Estimated by a model fitted to DFT

ML-estimated hybrid DFT (HSE06) run on HfO2 in P21/c, P migration by the interstitial mechanism, monoclinic, charge +3 finished: migration barrier = 2.58 eV
surrogate hybrid DFT (HSE06) run on α-Al₂O₃, nearest-neighbor Si_Al–Ta_Al pair finished: binding energy (positive if they attract) (Fermi level at the conduction band's bottom) = 0.91 eV